Estimates from a network trained on simulations for real and hypothetical materials (not calculations)

compound & theory & remark & VBO (first layer − the second layer) [eV] \\
\hline
Al$_{0.375}$In$_{0.625}$As–Al$_{0.5625}$Ga$_{0.4375}$As$_{0.4375}$Sb$_{0.5625}$ heterointerface (substrate: InP(110)) & ML-HSE06+SOC & this method failed a lab check & -0.38 \\
Ga$_{0.0625}$In$_{0.9375}$P–Al$_{0.375}$Ga$_{0.625}$As$_{0.0625}$P$_{0.9375}$ heterointerface (substrate: GaAs(001)) & ML-HSE06+SOC & this method failed a lab check & 0.17 \\
In$_{0.0625}$Al$_{0.75}$Ga$_{0.1875}$N–Ga$_{0.875}$Al$_{0.125}$N heterointerface (substrate: In$_{0.08}$Ga$_{0.92}$N(0001)) & ML-HSE06+SOC & this method failed a lab check & -0.29 \\
Ga$_{0.625}$Al$_{0.375}$Sb–CdSe heterointerface (substrate: InP(001)) & ML-HSE06+SOC & this method failed a lab check & 1.48 \\
Hg0.0625Mg0.9375S/GaAs0.75Sb0.25 on InP(110) & ML-HSE06+SOC & this method failed a lab check & -2.25 \\
Ga$_{0.8125}$In$_{0.1875}$N–Zn$_{0.8125}$Mg$_{0.1875}$O heterointerface (substrate: ZnO(0001)) & ML-HSE06+SOC & this method failed a lab check & 0.27 \\
Ga$_{0.75}$In$_{0.25}$As–AlSb$_{0.25}$As$_{0.75}$ heterointerface (substrate: GaAs(001)) & ML-HSE06+SOC & this method failed a lab check & 0.17 \\
Cd$_{0.5625}$Zn$_{0.4375}$Se–AlSb heterointerface (substrate: InSb(110)) & ML-HSE06+SOC & this method failed a lab check & -0.86 \\
MgS0.4375Se0.5625/In0.3125Ga0.6875As0.875Sb0.125 on GaSb(001) & ML-HSE06+SOC & this method failed a lab check & -2.01 \\
GaSb$_{0.4375}$As$_{0.5625}$–AlSb$_{0.75}$P$_{0.25}$ heterointerface (substrate: In$_{0.25}$Ga$_{0.75}$As(001)) & ML-HSE06+SOC & this method failed a lab check & 0.16 \\
Ga$_{0.3125}$In$_{0.6875}$Sb–Al$_{0.4375}$Ga$_{0.5625}$As$_{0.4375}$Sb$_{0.5625}$ heterointerface (substrate: AlSb(110)) & ML-HSE06+SOC & this method failed a lab check & 0.49 \\
GaP$_{0.375}$As$_{0.625}$–ZnTe$_{0.125}$Se$_{0.875}$ heterointerface (substrate: ZnS$_{0.1875}$Se$_{0.8125}$(110)) & ML-HSE06+SOC & this method failed a lab check & 0.48 \\
Ge/In0.3125Al0.6875P on Si0.5Ge0.5(001) & ML-HSE06+SOC & this method failed a lab check & 1.46 \\
AlSb$_{0.125}$As$_{0.875}$–Ga$_{0.9375}$In$_{0.0625}$As heterointerface (substrate: GaAs$_{0.5}$P$_{0.5}$(110)) & ML-HSE06+SOC & this method failed a lab check & -0.31 \\
Al$_{0.75}$In$_{0.25}$As–Al$_{0.25}$In$_{0.75}$P heterointerface (substrate: GaAs(110)) & ML-HSE06+SOC & this method failed a lab check & 0.20 \\
AlAs0.625Sb0.375/In0.25Ga0.75As0.75P0.25 on GaAs(001) & ML-HSE06+SOC & this method failed a lab check & 0.17 \\
Al0.1875Ga0.8125As0.75P0.25/GaP on In0.3125Al0.6875P(001) & ML-HSE06+SOC & this method failed a lab check & 0.15 \\
Zn$_{0.8125}$Cd$_{0.1875}$Se$_{0.3125}$Te$_{0.6875}$–Zn$_{0.625}$Mg$_{0.375}$S$_{0.25}$Te$_{0.75}$ heterointerface (substrate: GaAs(001)) & ML-HSE06+SOC & this method failed a lab check & 0.23 \\
InSb$_{0.25}$As$_{0.75}$–Al$_{0.0625}$In$_{0.9375}$P heterointerface (substrate: In$_{0.0625}$Al$_{0.9375}$As$_{0.5}$P$_{0.5}$(001)) & ML-HSE06+SOC & this method failed a lab check & 1.08 \\
Al$_{0.75}$In$_{0.25}$N–In$_{0.25}$Al$_{0.4375}$Ga$_{0.3125}$N heterointerface (substrate: Al$_{0.1875}$Ga$_{0.8125}$N(10$\bar{1}$0)) & ML-HSE06+SOC & this method failed a lab check & -0.21 \\
In0.25Ga0.75As0.75Sb0.25/GaAs0.1875Sb0.8125 on InAs0.6875P0.3125(001) & ML-HSE06+SOC & this method failed a lab check & -0.19 \\
Si0.125Ge0.875/Si0.03125Ge0.96875 on GaAs(110) & ML-HSE06+SOC & this method failed a lab check & -0.07 \\
Al0.8125Ga0.1875P/AlAs on InAs0.4375P0.5625(001) & ML-HSE06+SOC & this method failed a lab check & -0.08 \\
AlSb$_{0.3125}$As$_{0.6875}$–In$_{0.6875}$Ga$_{0.3125}$As$_{0.125}$P$_{0.875}$ heterointerface (substrate: InP(001)) & ML-HSE06+SOC & this method failed a lab check & 0.18 \\